Machine-learning estimates, not calculations

ML-predicted HSE06 run on polar orthorhombic HfO2, Ca on Hf's site next to interstitial Mn finished: binding energy for all-neutral constituents = 5.44 eV